Calculated results with some random noise added

crystal, space group, system, theory, remark, result
monoclinic HfO2, -, vacancy on the O sublattice adjacent to O-site N (V_{O}–N_{O}), approximate DFT-HSE06, -, binding energy E_b for (N_{O}-V_{O})^3+ formed from N_{O}^+ + V_{O}^2+ (positive = bound) -0.22 eV
4H-SiC, P63mc, Al on Si's site next to Be on Si's site, approximate DFT-HSE06, -, triple acceptor level (2-/3-) above E_v 2.38 eV
ordered Hf0.5Zr0.5O2, Pc, "Hf-site Y adjacent to Hf-site La (Y_{Hf}–La_{Hf}), compositionally ordered alloy", approximate DFT-HSE06, -, binding energy E_b for (La_{Hf}-Y_{Hf})^2- formed from La_{Hf}^- + Y_{Hf}^- (positive = bound) 0.06 eV
wurtzite GaN, P63mc, Sn on Ga's site next to a vacancy of N, approximate DFT-HSE06, -, double donor level (2+/+) above E_v 2.05 eV
low quartz (SiO2), -, Si-site Zr adjacent to O-site C (Zr_{Si}–C_{O}), approximate DFT-HSE06, C_O–Zr_Si(-1) has rearranged away from the named sites, binding energy E_b for (C_{O}-Zr_{Si})^- formed from C_{O}^- + Zr_{Si}^0 (positive = bound) 0.62 eV
Ge, -, single vacancy adjacent to Al at a substitutional site (V_{Ge}–Al_{Ge}), approximate DFT-HSE06, Al_Ge–v_Ge(-2) may not be converged, binding energy E_b for neutral defects (positive = bound) 0.65 eV
α-Al2O3, -, Cu interstitial defect adjacent to O-site N (Cu_{i}–N_{O}), approximate DFT-HSE06, -, binding energy E_b for (N_{O}-Cu_{i})^2+ formed from N_{O}^0 + Cu_{i}^2+ (positive = bound) 1.1 eV
AlN, -, Al-site Mg adjacent to Al-site Ca (Mg_{Al}–Ca_{Al}), approximate DFT-HSE06, -, binding energy E_b for (Ca_{Al}-Mg_{Al})^0 formed from Ca_{Al}^0 + Mg_{Al}^0 (positive = bound) 0.29 eV